Estimates, from a fitted model

# ML-estimated energy of formation [eV atom⁻¹]; ML-estimated highest phonon frequency [wavenumbers]; ML-estimated volume per atom [Å³]; ML-estimated bulk modulus [GPa]
IrNb8 is -0.19, 267, 17.49, 208
Eu2ClF3 [P-3m1] is -3.84, 311, 17.69, 60
Ti9Ni11 is -0.37, 312, 13.37, 157
Ti0.44Pt1.56 is -0.73, 186, 14.85, 252
YSi4Pd10 is -0.76, 374, 14.87, 167
Hf2Ni17 is -0.25, 284, 11.84, 188
O4F4 [Pmna] is -0.08, 1360, 14.74, 4.63
ScI3 is -1.40, 248, 38.3, 13.9
Cs3SbTe4Ag2 is -0.70, 180, 39.2, 17.0
Li2IrCl6 is -1.25, 396, 21.0, 20.4
Ti3InP is -0.78, 441, 16.65, 126
EuOF is -3.81, 453, 13.79, 132
Nd0.5Pr0.5CoO2.985 is -2.56, 673, 11.00, 165
CoFeO3 is -1.52, 646, 9.50, 223
Nd5Ga4 is -0.63, 187, 26.5, 58
Fe3Sb14 is -0.04, 226, 24.2, 73
HoTi is -0.04, 181, 23.9, 59
CrAsO4 is -1.83, 944, 11.32, 93
Ti4Mg is 0.03, 289, 18.36, 88
LiTmO2 [Fm-3m] is -3.27, 579, 12.32, 110
NbAl1.5Cu0.5 is -0.46, 457, 15.31, 158
Fe2Te4O15 is -1.24, 822, 11.74, 142
ordered In0.8Ga0.2Sb is -0.15, 204, 32.9, 48.6
LiNi2 [P63/mmc] is -0.07, 383, 11.96, 116
Ca2CdN2 is -0.68, 581, 17.10, 80
K2Li2HfO4 is -2.58, 708, 14.16, 61
Co3Ga is -0.17, 268, 11.72, 175
Ge0.8Sn0.2ClO0.43 [R-3m] is -1.08, 708, 24.4, 16.8
Mg2MnO3 is -2.76, 479, 9.95, 159
MoTe0.7912Se0.1288 is -0.29, 297, 22.8, 45.5
NaZnN is -0.23, 460, 12.94, 80
Cs2S7B4 is -0.85, 1004, 24.7, 15.0